At the ML-DFT (r2SCAN) level, tetragonal Zn2PtSi2 (space group P4/mbm) shows a resistivity–mean free path product along the best axis of 19.0 ×10⁻¹⁶ Ω m².
At the ML-DFT (r2SCAN) level, hexagonal Ca4Y15ScSn (space group P6_3/m) shows a resistivity–mean free path product along the best axis of 38.1 ×10⁻¹⁶ Ω m².
At the ML-r²SCAN+rVV10 level, trigonal K3PaVTe6 (space group P3m1) shows a resistivity–mean free path product along the best axis of 104 ×10⁻¹⁶ Ω m².
According to ML-DFT (r2SCAN), monoclinic Sr3Ti7Sb4 (space group C2/m) has a resistivity–mean free path product along the best axis of 37.5 ×10⁻¹⁶ Ω m².
According to ML-DFT (r2SCAN), orthorhombic SrSb5 (space group Pnma) has a resistivity–mean free path product along the best axis of 17.4 ×10⁻¹⁶ Ω m².
At the ML-r²SCAN+rVV10 level, orthorhombic Pr3AgN (space group Pmm2) shows a resistivity–mean free path product along the best axis of 20.5 ×10⁻¹⁶ Ω m².
At the ML-r²SCAN+rVV10 level, monoclinic Ac3BiNTe (space group P2_1/m) shows a resistivity–mean free path product along the best axis of 36.8 ×10⁻¹⁶ Ω m².
According to ML-DFT (r2SCAN), hexagonal Ca6RuGa2 (space group P-62m) has a resistivity–mean free path product along the best axis of 21.5 ×10⁻¹⁶ Ω m².
According to ML-DFT (r2SCAN), CaNi2In2 (space group P21/m) has a resistivity–mean free path product along the best axis of 10.7 ×10⁻¹⁶ Ω m².
According to ML-DFT (r2SCAN), orthorhombic Pt2GeSi6 (space group C222) has a resistivity–mean free path product along the best axis of 32.7 ×10⁻¹⁶ Ω m².
At the ML-DFT (r2SCAN) level, orthorhombic Zr3Pd4Ga4 (space group Immm) shows a resistivity–mean free path product along the best axis of 9.6 ×10⁻¹⁶ Ω m².
At the ML-DFT (r2SCAN) level, monoclinic Ba2Pt2In (space group C2/c) shows a resistivity–mean free path product along the best axis of 43.6 ×10⁻¹⁶ Ω m².
At the ML-DFT (r2SCAN) level, monoclinic Y3Zn4Al4 (space group C2/m) shows a resistivity–mean free path product along the best axis of 15.1 ×10⁻¹⁶ Ω m².
According to ML-DFT (r2SCAN), orthorhombic LaCo5As3 (space group Cmcm) has a resistivity–mean free path product along the best axis of 23.1 ×10⁻¹⁶ Ω m².
At the ML-DFT (r2SCAN) level, Y2HgC (space group P21/m) shows a resistivity–mean free path product along the best axis of 17.3 ×10⁻¹⁶ Ω m².
According to ML-DFT (r2SCAN), Ba2Ca4In3Ga9Ir2Rh10 (space group P4/mmm) has a resistivity–mean free path product along the best axis of 21.4 ×10⁻¹⁶ Ω m².
According to ML-DFT (r2SCAN), Si5TaGa2 (space group I4/mmm) has a resistivity–mean free path product along the best axis of 12.2 ×10⁻¹⁶ Ω m².
At the ML-DFT (r2SCAN) level, monoclinic Ba2ScIrO6 (space group C2/m) shows a resistivity–mean free path product along the best axis of 34.5 ×10⁻¹⁶ Ω m².
At the ML-DFT (r2SCAN) level, Mg6B9Pd6C13 (space group Cm) shows a resistivity–mean free path product along the best axis of 23.2 ×10⁻¹⁶ Ω m².
At the ML-DFT (r2SCAN) level, NiPd2Te2 (space group P321) shows a resistivity–mean free path product along the best axis of 18.2 ×10⁻¹⁶ Ω m².
At the ML-DFT (r2SCAN) level, monoclinic RhAg2Te6 (space group C2/m) shows a resistivity–mean free path product along the best axis of 20.7 ×10⁻¹⁶ Ω m².
According to ML-DFT (r2SCAN), trigonal ZnGaCuPdRh (space group P3m1) has a resistivity–mean free path product along the best axis of 10.4 ×10⁻¹⁶ Ω m².
At the ML-DFT (r2SCAN) level, orthorhombic Zr22Sn2Mo (space group Cmcm) shows a resistivity–mean free path product along the best axis of 19.0 ×10⁻¹⁶ Ω m².
According to ML-DFT (r2SCAN), Ca2SrIr9 (space group R-3m) has a resistivity–mean free path product along the best axis of 14.5 ×10⁻¹⁶ Ω m².
At the ML-DFT (r2SCAN) level, monoclinic Ni2Sn5 (space group C2/c) shows a resistivity–mean free path product along the best axis of 13.6 ×10⁻¹⁶ Ω m².
According to ML-DFT (r2SCAN), tetragonal Ba2Zn4Sb3Bi (space group P-4m2) has a resistivity–mean free path product along the best axis of 19.7 ×10⁻¹⁶ Ω m².
At the ML-r²SCAN+U+rVV10 level, monoclinic MgTeF2 (space group P2/c) shows a resistivity–mean free path product along the best axis of 13.4 ×10⁻¹⁶ Ω m².
At the ML-DFT (r2SCAN) level, monoclinic WCo6Pt2 (space group C2/m) shows a resistivity–mean free path product along the best axis of 10.6 ×10⁻¹⁶ Ω m².
According to ML-DFT (r2SCAN), Ca2La4Ru6Pt3Rh3 (space group C2) has a resistivity–mean free path product along the best axis of 15.1 ×10⁻¹⁶ Ω m².
According to ML-DFT (r2SCAN), monoclinic Zr2TiIn2 (space group C2/m) has a resistivity–mean free path product along the best axis of 24.5 ×10⁻¹⁶ Ω m².
At the ML-DFT (r2SCAN) level, hexagonal La3AgAl3B2 (space group P-62m) shows a resistivity–mean free path product along the best axis of 21.8 ×10⁻¹⁶ Ω m².
According to ML-DFT (r2SCAN), tetragonal Cr4Ni5Pt (space group P4/mmm) has a resistivity–mean free path product along the best axis of 8.6 ×10⁻¹⁶ Ω m².